In place of calculations or measurements, all entries below give a machine-learned model's estimate of what the named method would yield. Some random noise has been added.

The predicted binding energy (neutral pair relative to its separate neutral parts, positive if bound) for an added Ti atom on top of the layer adjacent to one P atom in place of a host Se atom in ML molybdenum diselenide, using surrogate HSE, is about 1.9 eV.
For the interface between magnesium(0001) and B-terminated magnesium diboride (0001) containing a sheet density of 1.4e15 C atoms per cm² (remark: not checked against measurements), the work of separation at the surrogate r²SCAN level of theory is about 2.1 J/m2.
For Ag on Ge's site next to interstitial Mn in zinc-blende SiGe (F-43m, an ordered alloy), the surrogate HSE pair binding energy (energy cost of separating the pair) for neutral pair from neutral constituents is 1.75 eV.
For Sb on O's site next to interstitial Cr in monoclinic ZrO2 (P21/c), surrogate HSE gives the binding energy (positive if they attract) (between neutral defects) as 2.7 eV.
The relaxed separation energy per unit area for an overlayer of tin(100) on dimolybdenum boride (101) with O impurities at 8.3e14 cm⁻² at the buried interface (remark: not checked against measurements), according to surrogate r²SCAN, is about 0.6 J/m2.
Entry for a complex of Bi on the Te site and interstitial Cu in Te1 Zn1 (F4̄3m): surrogate HSE binding energy (energy released on pairing) for neutral pair from neutral constituents = about 2.08 eV.
Based on surrogate r²SCAN, the interfacial dopant segregation energy for the tantalum/germanium(111) heterointerface hosting an extra Cr atom between lattice sites (remark: an idealized interface) is estimated at -2.5 eV.
For the relaxed work of separation (impurity left on the energetically preferred surface) for an overlayer of rhenium(0001) on magnesium tungstate (-111) with Mg at 6.0 atoms per nm² at the buried interface (remark: not checked against measurements), the surrogate r²SCAN value is about 1.1 J/m2.
The binding energy (positive if they attract) (between neutral defects) obtained with surrogate HSE for As on Te's site next to Hf on Zn's site in ZnTe (F-43m) is 2.6 eV.
The surrogate r²SCAN result for the dopant segregation energy (best interface site relative to the semiconductor interior, negative if the interface is preferred) of tantalum carbide on silicon(110) with an extra Fe atom between lattice sites at the interface (remark: an idealized interface) is -2.4 eV.
For a system consisting of the gallium(010)/cobalt monosilicide (001) junction incorporating S at an areal density of 13.6 nm^-2 (remark: this method has passed no lab check, and failed one on pairs that react), the surrogate r2SCAN+rVV10 relaxed separation energy per unit area is about 1.7 J/m2.
With exchange and correlation described by surrogate HSE, the pair stabilization energy (energy saved by combining two neutral defects into a neutral complex) for Te occupying one Se site adjacent to an adsorbed vanadium atom in ML molybdenum diselenide is 0.00 eV.
The film-substrate work of separation (including relaxation, with the impurity remaining on the surface where it is more stable) obtained with surrogate r2SCAN+rVV10 for ZrO2-terminated barium zirconate (001) covered first with 0.81 ML of Cl and then with antimony(0001) (remark: this method failed a lab check: a work of adhesion's change between two substrates) is 0.6 J/m2.
System: Se on F's site next to interstitial Cl in CaF2 (Fm-3m); functional: surrogate HSE; binding energy (positive if they attract) (between neutral defects): about 2.0 eV.
What does surrogate HSE give for the cluster binding energy (isolated neutral vacancy and dopants minus the neutral cluster) of a dopant-vacancy complex of composition B3SbV in Si? 3.8 eV.
Using surrogate r²SCAN, we find that the best-site segregation energy (interface minus semiconductor interior) for Zr at an interstitial site at the interface of ytterbium on silicon(100) (remark: an idealized interface) is -0.59 eV.
Next is the complex formed when the Ta interstitial joins a cluster of two Zn substituted next to a vacancy in diamond cubic elemental silicon, where surrogate HSE puts the interstitial binding energy (relative to the existing neutral cluster and a distant neutral interstitial, positive if bound) at 2.54 eV.
